Estimated by a model fitted to DFT

When orthorhombic CoB (110) on top of cubic Fe (110) is calculated with ML-estimated r²SCAN+rVV10, the work of separation is 4.62 J m⁻². We ran ML-estimated r²SCAN+rVV10 on fcc Au (110) on top of orthorhombic YGe3 (001) and found that its work of separation is 2.19 J m⁻². When Fm-3m Pt(111) on Pm-3m CuAu3(100) is calculated with ML-estimated r²SCAN+rVV10, the work of separation is 3.58 J m⁻². When Cmcm NiB(111) on Cmmm Nb5B6(010) is calculated with ML-estimated r²SCAN+rVV10, the work of separation is 4.52 J m⁻².